1. Pu2VAg6Br12Cl2 in C2/c: ML-r²SCAN+rVV10 magnetization 0.176 T